Estimated by a model fitted to DFT

bixbyite In2O3 (Ia-3, No. 206), Sn–C complex (Sn_In–C_i)
functional: ML-estimated HSE06 hybrid DFT
remark: shallow levels aren't counted
trap level Et − Ev (+3/+5): 1.16 eV

monoclinic HfO2 (P21/c, No. 14), P–Re complex (P_Hf–Re_Hf)
functional: ML-HSE06 hybrid DFT
remark: shallow levels aren't counted
trap level Et − Ev (−2/−1): 4.8 eV

quartz (SiO2) (P3221, No. 154), Hf–S complex (Hf_Si–S_O)
functional: ML-predicted HSE06 hybrid DFT
remark: shallow levels aren't counted
trap level Et − Ev (−2/0): 7.26 eV

ordered Hf0.5Zr0.5O2 (Pc, No. 7), Al–vacancy complex (Al_Zr–Vac_Zr), alloy in an ordered configuration
functional: ML-predicted HSE06 hybrid DFT
remark: shallow levels aren't counted
trap level Et − Ev (−5/−3): 2.22 eV

4H-SiC, Ca–N complex (Ca_Si–N_i)
functional: ML-estimated HSE06 hybrid DFT
remark: shallow levels aren't counted
trap level Et − Ev (−3/−2): 3.12 eV

α-Al2O3, K–La complex (K_Al–La_Al)
functional: ML-HSE06 hybrid DFT
remark: shallow levels aren't counted
trap level Et − Ev (0/+1): 0.96 eV

hexagonal BN, H–K complex (H_i–K_i)
functional: ML-estimated HSE06 hybrid DFT
remark: shallow levels aren't counted
trap level Et − Ev (0/+2): 1.7 eV

m-ZrO2, Ta–W complex (Ta_Zr–W_Zr)
functional: ML-predicted HSE06 hybrid DFT
remark: shallow levels aren't counted
trap level Et − Ev (−1/0): 4.77 eV